Predictions of a model fitted to DFT (not first-principles results):

| formula | functional | free energy change per solute atom on segregation from the bulk to grain boundaries [eV] |
|---|---|---|
| Al(Br) alloy at 450 K | ML-r²SCAN | -1.65 |
| Hg in Pt at 600 K | ML-r²SCAN | -0.34 |
| Pt(Tc) alloy at 600 K | ML-r²SCAN | 0.01 |
| Co(S) alloy at 450 K | ML-r²SCAN | -1.09 |
| Ta(Cd) alloy at 800 K | ML-r²SCAN | -0.41 |
| Sr in Pd at 700 K | ML-r²SCAN | -1.03 |
| Al(Pt) alloy at 900 K | ML-r²SCAN | -0.55 |
| Tl in W at 750 K | ML-r²SCAN | -1.86 |